Estimated by a model fitted to DFT

orthorhombic CaZrO3(001)/tetragonal ZnGeAs2(110) junction
functional: ML-predicted r2SCAN+rVV10
W_sep: 1.12 J m⁻²

ilmenite-type CaSnO3(10-14)/orthorhombic Sr2Ta2O7(010) junction
functional: ML-predicted r2SCAN+rVV10
W_sep: 1.17 J m⁻²

R-3m SrSn2As2(0001) on C2/m In2Ge2O7(010)
functional: ML-predicted r2SCAN+rVV10
remark: this method failed a lab check: work of separation
W_sep: 0.87 J m⁻²

Pm-3m KMgH3(110) on I-4 ZnIn2Se4(001)
functional: ML-predicted r2SCAN+rVV10
W_sep: 0.82 J m⁻²

Pm-3m ZrRh3(100) on I4/mcm RbN3(001)
functional: ML-predicted r2SCAN+rVV10
remark: this method failed a lab check: work of separation
W_sep: 1.17 J m⁻²

tetragonal MoO2(100)/β-K2SO4(001) junction
functional: ML-predicted r2SCAN+rVV10
remark: this method failed a lab check: work of separation
W_sep: 0.3 J m⁻²

cubic LuNiSb(110)/monoclinic Nb2O5(100) junction
functional: ML-predicted r2SCAN+rVV10
W_sep: 1.44 J m⁻²

rock-salt InTe(111)/paraelectric BaAl2O4(0001) junction
functional: ML-predicted r2SCAN+rVV10
remark: this method failed a lab check: work of separation
W_sep: 0.71 J m⁻²

P-3m1 ZrTe2(0001) on P63/mmc La(0001)
functional: ML-predicted r2SCAN+rVV10
W_sep: 1.89 J m⁻²

tetragonal TeO2(110)/rhombohedral TlErS2(0001) junction
functional: ML-predicted r2SCAN+rVV10
W_sep: 0.44 J m⁻²

P-1 HfZrO4(001) [baddeleyite (001)] on Pnma SrCO3(101)
functional: ML-predicted r2SCAN+rVV10
W_sep: 1.02 J m⁻²

hexagonal AuSn(10-11)/cubic SrS(100) junction
functional: ML-predicted r2SCAN+rVV10
remark: this method failed a lab check: work of separation
W_sep: 0.78 J m⁻²